formula  space group  method  phonon-limited resistivity at 300 K [μΩ cm]
Er2Pb2In  P4/mbm  ML-r2SCAN  51
YBe3Sn18Se6S2  I4mm  ML-r2SCAN  60
tetragonal titanium palladium phosphide TiPd$_{5}$P  P4/mmm, tetragonal  ML-r2SCAN  41.3
tetragonal intermetallic La$_{5}$Al$_{3}$  P4/m, tetragonal  ML-r2SCAN  222